* orthorhombic TiAl2Si [Cmcm]: ML-r2SCAN largest intraband plasma frequency 3.85 eV
* trigonal RuMo3Se2S6 [P3m1]: ML-r2SCAN+rVV10 electron density-of-states effective mass 2.35 mₑ
* monoclinic BeIrPt3Se4 [C2]: ML-r2SCAN+rVV10 phonon free energy at 50 K 35.2 meV atom⁻¹
* HfSi(001)/GaF3(01-12): ML-r2SCAN+rVV10 with HSE06 band edges (remark: this method failed a lab check) E_F − E_v at the interface 6.70 eV